Surrogate-model predictions

[estimated HSE06] baddeleyite-type HfO2, nearest-neighbour pair of the Hf vacancy and a single In atom replacing Hf: binding energy of the pair in charge state -1 = 0.23 eV